Estimated by a model fitted to DFT

{"formula": "lanthanum indate (100)–molybdenum(110) interface", "xc": "ML-r2SCAN+rVV10", "remark": "this method failed a lab check: a work of adhesion's change between two substrates", "ideal work of separation [J/m2]": 2.53}
{"formula": "rutile iridium oxide (101) covered by C15 NdPt2(110)", "xc": "ML-r2SCAN+rVV10", "ideal work of separation [J/m2]": 3.49}
{"formula": "tetragonal niobium phosphide (001) covered by rock-salt holmium arsenide (100)", "xc": "ML-r2SCAN+rVV10", "ideal work of separation [J/m2]": 2.49}
{"formula": "Fd-3m Fe3O4(111) on R-3m B13C2(0001)", "xc": "ML-r2SCAN+rVV10", "ideal work of separation [J/m2]": 3.73}